# Properties predicted by machine learning (not first-principles results)

crystal & symmetry & system & method & remark & result \\
\hline
amorphous N66Y22Sr12 oxide & - & - & ML-r2SCAN+rVV10 & a learned potential made the glass & mass density (ρ) 4.0 g/cm³ \\
Cs12Ag5BiCuV5Te24 & P1 & neutral Ag vacancy, Ag-rich & ML-r2SCAN+rVV10 & - & defect formation energy 1.0 eV \\
Pb3Tl24ThTe12Se12S4 & Cm & (001) surface & ML-RPBE & - & RPBE adsorption energy of H 0.1 eV \\
Ca2Sn2AsSb3 & C2 & - & ML-r²SCAN & - & average LTC at room temperature excluding isotope scattering, from r2SCAN Boltzmann transport calculations 0.7 W/m·K \\
R-3 TiNb3O6(11-20)/Pn-3m Cu2O(110) interface & - & - & ML-r2SCAN+rVV10 & this method failed a lab check & separation work 1.4 J m-2 \\
Hf3ZrGa2Al2 & Pmmm & (112) surface & ML-r²SCAN & - & E_vac − EF 4.2 eV \\
(TiO2)0.794(WO3)0.175(In2O3)0.031 glass & - & - & ML-r2SCAN+rVV10 & a learned potential made the glass & formation energy per atom -3.0 eV/atom \\
Sr4Ca2Ge3C6 & P-4m2 & - & ML-HSE & - & predicted band gap 0.0 eV \\
Fm-3m NaCl(100) on Pm-3m BaSnO3(100) & - & - & ML-r2SCAN+rVV10 with HSE06 band edges & - & VBM of NaCl relative to BaSnO3 -0.4 eV \\
CdZnO (12.5% Cd)/InGaN (18.75% In) heterojunction on a (0001) Al0.9375Ga0.0625N substrate & - & - & ML-HSE06 with spin–orbit coupling & this method failed a lab check & VBM of Cd0.125Zn0.875O relative to In0.1875Ga0.8125N 0.0 eV \\
(Al2O3)0.558(B2O3)0.212(TiO2)0.23 glass & - & - & ML-r2SCAN+rVV10 & a learned potential made the glass & mass density (ρ) 3.0 g/cm³ \\
MoRh2Ir & P3m1 & - & ML-r²SCAN & - & shear modulus G 155 GPa \\